## SrCa₂Tl₄TeMoO₁₁ (No. 3)
ML-r2SCAN results
predicted band-gap energy: 1.73 eV

## In₀.₆₈₇₅Ga₀.₃₁₂₅As–In₀.₂₅Ga₀.₇₅As heterointerface grown on AlAs₀.₅₅Sb₀.₄₅(001)
ML-HSE06+SOC results
remark: this method failed a lab check
valence band offset ΔE_v (positive if lower in In₀.₂₅Ga₀.₇₅As): -0.05 eV

## La₂Rh₂Zn₃ intermetallic (No. 12)
ML-r2SCAN results
predicted band-gap energy: 0.00 eV

## Y5Co11Si3Sn2 (R-3m)
ML-r2SCAN results
shear modulus: 68 GPa

## Hf in Al at 700 K
ML-r2SCAN results
free energy of grain boundary segregation: -0.33 eV

## Ba₄SrZn₃ intermetallic (No. 25)
ML-r2SCAN results
plasma frequency: 2.25 eV

## cesium rubidium aluminum fluoride Cs₂RbAl₃F₁₂ (No. 166)
ML-r2SCAN results
predicted band-gap energy: 7.71 eV

## calcium scandium oxide Ca₃Sc₂O₆ (No. 139)
ML-r2SCAN results
lattice contribution to the thermal conductivity at 300 K (directional average, single isotope per element, r2SCAN + BTE): 3.15 W/(m K)